Compound & Method & Remark & Zero-frequency dielectric constant \\
\hline
amorphous La53Ta33Hf14 oxide & ML-r²SCAN & a learned potential made the glass & 21.9 \\
a-SiO2-K2O-TiO2 (37.1 mol% TiO2 and 19.8 mol% K2O, balance SiO2) & ML-r²SCAN & a learned potential made the glass & 8.8 \\
a-Si0.75Ba0.13Zr0.12O0.48N0.93 & ML-r²SCAN & a learned potential made the glass & 10.7 \\
a-TiO2-HfO2-Bi2O3 (24.6 mol% HfO2 and 11.7 mol% Bi2O3, balance TiO2) & ML-r²SCAN & a learned potential made the glass & 27.8 \\
a-Se57Ge39Sn4 & ML-r²SCAN & a learned potential made the glass & 17.3 \\
a-Ga2O3-HfO2 (37 mol% Ga2O3, balance HfO2) & ML-r²SCAN & a learned potential made the glass & 14.8 \\
amorphous Zr–La–O–N (35.8 at.% Zr, 3.1 at.% La, 30.5 at.% O and 30.5 at.% N) & ML-r²SCAN & a learned potential made the glass & 29.4 \\
a-B0.54Si0.46O0.46N0.85 & ML-r²SCAN & a learned potential made the glass & 5.67 \\
amorphous In38Ge35Sn27 oxide & ML-r²SCAN & a learned potential made the glass & 13.0 \\
amorphous Si54B39Zn7 oxide & ML-r²SCAN & a learned potential made the glass & 4.03 \\
amorphous Ta51Bi24Na16Se9 oxide & ML-r²SCAN & a learned potential made the glass & 19.8 \\
a-SiO2-Al2O3-ZnO (25.8 mol% Al2O3 and 17.6 mol% ZnO, balance SiO2) & ML-r²SCAN & a learned potential made the glass & 6.40 \\
a-Al2O3-ZrO2 (44.9 mol% Al2O3, balance ZrO2) & ML-r²SCAN & a learned potential made the glass & 14.3 \\
a-Si0.77N0.23 (mass density 2.255 g cm⁻³) & ML-r²SCAN & a learned potential made the glass & 14.3 \\
amorphous Sn56Mg21S15Ga8 oxide & ML-r²SCAN & a learned potential made the glass & 11.9 \\
a-Ta2O5-HfO2-La2O3 (38.6 mol% Ta2O5 and 4.3 mol% La2O3, balance HfO2) & ML-r²SCAN & a learned potential made the glass & 18.8 \\
a-Si0.21B0.28N0.18H0.33 (mass density 2.786 g cm⁻³) & ML-r²SCAN & a learned potential made the glass & 12.2 \\
a-Al0.77Si0.23O0.22N0.93 & ML-r²SCAN & a learned potential made the glass & 9.9 \\
a-Al2O3-Ga2O3-B2O3-TiO2 (31.1 mol% Ga2O3, 21.4 mol% B2O3 and 5.8 mol% TiO2, balance Al2O3) & ML-r²SCAN & a learned potential made the glass & 8.4 \\
amorphous PbO/Al2O3-doped SiO2 (7.2 mol% PbO and 3.1 mol% Al2O3) & ML-r²SCAN & a learned potential made the glass & 4.58 \\
amorphous Si90Al7B3 oxynitride with 63% N & ML-r²SCAN & a learned potential made the glass & 7.03 \\
a-Nb2O5-TeO2 (26.1 mol% TeO2, balance Nb2O5) & ML-r²SCAN & a learned potential made the glass & 25.1 \\
a-Si0.77Sr0.23O1.62N0.1 & ML-r²SCAN & a learned potential made the glass & 6.52 \\
amorphous Si72Mo28 oxide & ML-r²SCAN & a learned potential made the glass & 5.35 \\